Predictions of a model fitted to DFT for materials that may not exist.

[ML-r2SCAN shifted to the HSE06 gap] CoBa2Te2F2 [P-4m2]: absorption threshold for vertical transitions at α = 1 μm⁻¹ = 2.28 eV
[ML-r2SCAN shifted to the HSE06 gap] monoclinic strontium metavanadate [No. 12]: absorption threshold for vertical transitions at α = 1 μm⁻¹ = 4.57 eV
[ML-r2SCAN shifted to the HSE06 gap] Zn3PdSc8S16 [R3m]: absorption threshold for vertical transitions at α = 1 μm⁻¹ = 1.49 eV
[ML-r2SCAN+rVV10 shifted to the HSE06 gap] orthorhombic AsFr₂H [No. 62]: absorption threshold for vertical transitions at α = 1 μm⁻¹ = 1.55 eV
[ML-r2SCAN shifted to the HSE06 gap + spin-orbit coupling] monoclinic Fr₂I₄KRb [No. 10]: absorption threshold for vertical transitions at α = 1 μm⁻¹ = 4.39 eV
[ML-r2SCAN+rVV10 shifted to the HSE06 gap] SrTcCl6 [C2/m]: absorption threshold for vertical transitions at α = 1 μm⁻¹ = 3.15 eV
[ML-r2SCAN+rVV10 shifted to the HSE06 gap] triclinic C₁₇H₁₄O₃Mo [No. 2]: absorption threshold for vertical transitions at α = 1 μm⁻¹ = 3.28 eV
[ML-r2SCAN+rVV10 shifted to the HSE06 gap] rhombohedral LaSe₆Sr₃Y [No. 167]: absorption threshold for vertical transitions at α = 1 μm⁻¹ = 3.15 eV
[ML-r2SCAN+rVV10 shifted to the HSE06 gap] triclinic NbH₁₀C₄OS₂Br₃ [No. 1]: absorption threshold for vertical transitions at α = 1 μm⁻¹ = 3.02 eV
[ML-r2SCAN+rVV10 shifted to the HSE06 gap] C16H16ClMnIr2O3 [P21]: absorption threshold for vertical transitions at α = 1 μm⁻¹ = 3.71 eV
[ML-r2SCAN+rVV10 shifted to the HSE06 gap] trigonal Cs₃InSb₂ [No. 147]: absorption threshold for vertical transitions at α = 1 μm⁻¹ = 1.41 eV
[ML-r2SCAN shifted to the HSE06 gap] monoclinic Ca₃O₅Ru [No. 14]: absorption threshold for vertical transitions at α = 1 μm⁻¹ = 1.85 eV
[ML-r2SCAN+U shifted to the HSE06 gap] Cs3FeF6 [I4/mmm]: absorption threshold for vertical transitions at α = 1 μm⁻¹ = 6.22 eV
[ML-r2SCAN+rVV10 shifted to the HSE06 gap] KSnAl2Br8 [P-1]: absorption threshold for vertical transitions at α = 1 μm⁻¹ = 3.63 eV
[ML-r2SCAN shifted to the HSE06 gap] Na2Li5BeInF12 [P-42m]: absorption threshold for vertical transitions at α = 1 μm⁻¹ = 8.48 eV
[ML-r2SCAN+rVV10 shifted to the HSE06 gap] monoclinic Rb₂LiZn₂H₅C₄O₁₄ [No. 14]: absorption threshold for vertical transitions at α = 1 μm⁻¹ = 7.16 eV
[ML-r2SCAN+rVV10 shifted to the HSE06 gap] orthorhombic AgFr₂Sb [No. 63]: absorption threshold for vertical transitions at α = 1 μm⁻¹ = 1.78 eV
[ML-r2SCAN shifted to the HSE06 gap] trigonal CuLaO₆Pa [No. 163]: absorption threshold for vertical transitions at α = 1 μm⁻¹ = 2.14 eV
[ML-r2SCAN+U shifted to the HSE06 gap] La2ZnNiO6 [C2/m]: absorption threshold for vertical transitions at α = 1 μm⁻¹ = 2.62 eV
[ML-r2SCAN+rVV10 shifted to the HSE06 gap] triclinic C₇H₅RbO₅S [No. 2]: absorption threshold for vertical transitions at α = 1 μm⁻¹ = 4.62 eV
[ML-r2SCAN+rVV10 shifted to the HSE06 gap] triclinic Fe₅S₆Se₄W₅ [No. 2]: absorption threshold for vertical transitions at α = 1 μm⁻¹ = 1.09 eV
[ML-r2SCAN+rVV10 shifted to the HSE06 gap] monoclinic C₈H₁₂BInIN₄O₂ [No. 12]: absorption threshold for vertical transitions at α = 1 μm⁻¹ = 2.99 eV
[ML-r2SCAN+rVV10 shifted to the HSE06 gap] Ba4Gd2Cd3S10 [Cmc21]: absorption threshold for vertical transitions at α = 1 μm⁻¹ = 3.16 eV
[ML-r2SCAN+rVV10 shifted to the HSE06 gap] monoclinic H₁₉C₂₃SBr₅O₆ [No. 4]: absorption threshold for vertical transitions at α = 1 μm⁻¹ = 4.11 eV